Estimated by a model fitted to DFT

{"compound": "Ag(110)/RbI(100) interface", "method": "ML-estimated r2SCAN+rVV10", "remark": "this method failed a lab check: work of separation", "work of separation [J/m²]": 0.43}
{"compound": "PdHg(111)/Cr₃Si(100) interface", "method": "ML-estimated r2SCAN+rVV10", "work of separation [J/m²]": 3.18}
{"compound": "film of Mo(110) on BeAl₂O₄(100) (olivine type)", "method": "ML-estimated r2SCAN+rVV10", "remark": "this method failed a lab check: a work of adhesion's change between two substrates", "work of separation [J/m²]": 1.91}
{"compound": "Pnma PdGe(101) on Cmcm HfSi2(021)", "method": "ML-estimated r2SCAN+rVV10", "work of separation [J/m²]": 2.42}
{"compound": "Pm-3m TbZn(100) on I41/a CaWO4(001)", "method": "ML-estimated r2SCAN+rVV10", "remark": "this method failed a lab check: work of separation", "work of separation [J/m²]": 2.36}
{"compound": "Nb₂AlC(0001)/TlI(111) interface", "method": "ML-estimated r2SCAN+rVV10", "remark": "this method failed a lab check: work of separation", "work of separation [J/m²]": 1.33}
{"compound": "PtS₂(0001)/MgCl₂(0001) interface", "method": "ML-estimated r2SCAN+rVV10", "work of separation [J/m²]": 0.25}
{"compound": "Hf₂Ge(101)/ScAl₃N₄(010) [wurtzite (11-20)] interface", "method": "ML-estimated r2SCAN+rVV10", "remark": "this method failed a lab check: work of separation", "work of separation [J/m²]": 2.28}